Task: estimate the ML-r2SCAN shifted to the HSE06 gap result for tetragonal K2BaCeF8 in I-4m2.
Answer: refractive index at 589 nm (across c) 1.54

Q: What does ML-r2SCAN+rVV10 shifted to the HSE06 gap give for trigonal Hg2Ga2Se5 in P-3m1?
A: The refractive index at 589 nm (across c) is 3.04.

Q: What does ML-r2SCAN shifted to the HSE06 gap with spin–orbit coupling give for rhombohedral Sr2AuO2Cl in R-3m?
A: The refractive index at 589 nm (across c) is 2.01.

Q: What does ML-r2SCAN shifted to the HSE06 gap give for trigonal MnC4O6 in P3m1?
A: The refractive index at 589 nm (across c) is 1.64.

Q: What does ML-r2SCAN shifted to the HSE06 gap give for hexagonal Rb3AsO4 in P6_3?
A: The refractive index at 589 nm (across c) is 1.61.

Q: What does ML-r2SCAN+rVV10 shifted to the HSE06 gap give for tetragonal TlAlTe2 in I4/mcm?
A: The refractive index at 589 nm (across c) is 3.71.

Task: estimate the ML-r2SCAN shifted to the HSE06 gap result for YAgPoO in R-3m.
Answer: refractive index at 589 nm (across c) 3.44

Task: estimate the ML-r2SCAN+rVV10 shifted to the HSE06 gap result for tetragonal Cs2SI2Br4 in I4/mmm.
Answer: refractive index at 589 nm (across c) 2.83

Task: estimate the ML-r2SCAN+U shifted to the HSE06 gap result for rhombohedral ScCr2MoO6 in R3.
Answer: refractive index at 589 nm (across c) 2.40

Task: estimate the ML-r2SCAN shifted to the HSE06 gap result for rhombohedral ScRb3Se3 in R-3.
Answer: refractive index at 589 nm (across c) 2.11

Q: What does ML-r2SCAN shifted to the HSE06 gap give for tetragonal LaMg2F11 in I4/mcm?
A: The refractive index at 589 nm (across c) is 1.58.

Task: estimate the ML-r2SCAN shifted to the HSE06 gap result for tetragonal Li10TlCdGa3F24 in I4_1/a.
Answer: refractive index at 589 nm (across c) 1.48